Learned estimates of DFT results for materials that may not exist (not calculations):

Q: What does ML-r²SCAN and r²SCAN+rVV10 give for AgOCN [P21/m]?
A: The electronic dielectric constant is 3.43.

Q: What does ML-r²SCAN and PBEsol+U give for Li3Y3TiS8 [R-3m]?
A: The electronic dielectric constant is 6.94.

Q: What does ML-DFT (r2SCAN) give for Li2Ba4Si4O12Te [I-42m]?
A: The electronic dielectric constant is 3.23.

Task: estimate the ML-DFT (r2SCAN) result for RbCaTlB4H16 [R-3m].
Answer: optical dielectric constant calculated with r2SCAN 2.60

Q: What does ML-DFT (r2SCAN) give for Pr2SnSi2S8 [Cc]?
A: The electronic dielectric constant is 6.06.

Task: estimate the ML-hybrid DFT (HSE06) result for Tl5Ag5Bi2Se8 [P4mm].
Answer: electronic dielectric constant 12.2

Task: estimate the ML-DFT (r2SCAN) result for Li4Ca2MgTeS4 [P-3m1].
Answer: electronic dielectric constant 4.60

Task: estimate the ML-r²SCAN and r²SCAN+rVV10 result for As2Se2S [P2_1/m].
Answer: electronic dielectric constant 12.3

Q: What does ML-hybrid DFT (HSE06) give for Cd4Ta2O9 [P2_1/c]?
A: The electronic dielectric constant is 4.40.

Task: estimate the ML-DFT (r2SCAN) result for Mg4TeSe2S [Pmm2].
Answer: electronic dielectric constant 4.37

Task: estimate the ML-DFT (r2SCAN) result for Sc5Ta2Nb3Ge3O26 [P-1].
Answer: electronic dielectric constant 4.96

Q: What does ML-hybrid DFT (HSE06) give for Y2NbO5 [Pnma]?
A: The electronic dielectric constant is 4.81.

Task: estimate the ML-DFT (r2SCAN) result for CaTaO2N (calcium tantalum oxynitride) [C2/c].
Answer: optical dielectric constant calculated with r2SCAN 5.78

Task: estimate the ML-r²SCAN+rVV10 and HSE06 result for Li3PaS4 [P2/c].
Answer: electronic dielectric constant 5.54

Task: estimate the ML-DFT (r2SCAN) result for Na7Sr3Lu2N7O27 [P222_1].
Answer: electronic dielectric constant 2.55

Task: estimate the ML-hybrid DFT (HSE06) result for Rb4CdCl6 [P-1].
Answer: electronic dielectric constant 2.49